Machine-learning estimates for materials that may not exist (not simulated directly):

Task: estimate the ML-r2SCAN+rVV10 result for AgBiSbS4 [I-42m].
Answer: formation energy from the elements -0.2 eV atom⁻¹

Q: What does ML-r2SCAN give for the strontium palladium tin silicide Sr2Pd3Sn4Si [P-4m2]?
A: The ωp is 4.3 eV.

Task: estimate the ML-r2SCAN result for La2Ge2BRh6W3 [P2_1/c].
Answer: G 75 GPa

Q: What does ML-r2SCAN give for Si2Ag4Sb2Se3S6 [C2/c]?
A: The formation energy from the elements is -0.4 eV atom⁻¹.

Q: What does ML-RPBE give for the (100) face of silver platinum selenide AgPtSe [Pnma]?
A: The Ead of N using RPBE is 2.0 eV.

Q: What does ML-HSE06 give for Y4Sb3As [Cmmm]?
A: The estimated VBM–CBM gap is 0.0 eV.

Q: What does ML-r2SCAN+rVV10 give for the (110) face of KIBr [C2/m]?
A: The VBM depth below vacuum is 6.1 eV.

Task: estimate the ML-HSE06 result for the actinium beryllium zinc oxide Ac6Be2Zn4O15 [P2_13].
Answer: estimated VBM–CBM gap 4.1 eV

Q: What does an ML model of a learned potential give for amorphous Ge72Sr23Ti5 oxide?
A: The mass per unit volume is 3.8 g/cc.

Q: What does ML-r2SCAN+rVV10 give for amorphous In69Al16Zr15 oxide (remark: a learned potential made the glass)?
A: The formation energy E_f is -2.3 eV atom⁻¹.

Q: What does ML-HSE06 give for F vacancy in BiInO2F2 [P2/c] (remark: further charges may be stable)?
A: The (1+/0) level relative to the valence band maximum is 3.2 eV.

Q: What does ML-r2SCAN+rVV10 give for a dilute Ir solute in indium metal [R-3m]?
A: The E_sol relative to the pure solute element is 0.8 eV.

Q: What does ML-r2SCAN+rVV10 give for the sodium gold iodide NaAuI6 [P-1]?
A: The CBM effective mass is 0.8 mₑ.

Task: estimate the ML-r2SCAN+rVV10 result for B1 KF(100)/cubic CsF(110) (remark: this method failed a lab check).
Answer: work of separation per unit area 0.3 J m-2

Q: What does ML-HSE06 give for the (001) face of praseodymium nickel titanium oxide Pr2NiTiO6 [P2_1/c] (from the bulk band edges) (remark: 4f levels left out)?
A: The VBM depth below vacuum is 5.3 eV.

Task: estimate the ML-r2SCAN+U result for the (201) face of SMn2O4 [C2/m] (from the bulk band edges).
Answer: VBM depth below vacuum 5.5 eV